Surrogate-model predictions

Formula  Space group  System  Method  Remark  Result
bromellite (beryllium oxide)  -  H_i–Ni_Be pair  estimated DFT-HSE06  shallow levels aren't counted  (-3/-2) defect level below the bottom of the conduction band 1.67 eV
monoclinic ordered Hf0.5Zr0.5O2  Pc  Hf_i–Mg_Hf pair, ordered alloy  ML-estimated DFT-HSE06  -  binding energy Eb (positive if bound) for Mg_Hf′′ + Hf_i^• -> (Mg_Hf-Hf_i)′ 1 eV